Q: What does ML-HSE06 with spin–orbit coupling give for the In0.4375Al0.5Ga0.0625P/AlP heterojunction, strained to GaAs (001) (remark: this method failed a lab check)?
A: The valence band lineup (first layer measured from the second layer) is 0.12 eV.